Estimated by a model fitted to DFT

estimated r2SCAN+rVV10 predicts that Fm-3m Co2FeAl (111) on a P-3m1 PdTe2 (0001) substrate has a work of separation of 3.1 J/m².
estimated r2SCAN+rVV10 predicts that Im-3m Nb (110) on a P-3m1 Zr5Te6 (10-10) substrate has a work of separation of 2.6 J/m².